ML estimates for possibly hypothetical materials (not calculations):

ML-DFT-r2SCAN gives Ir4TiAl (F-43m) a rms Fermi velocity of 3.15 ×10⁵ m/s.
ML-DFT-r2SCAN predicts that Pd3Cu4In8Li5N2 (P-4m2) has a rms Fermi velocity of 7.22 ×10⁵ m/s.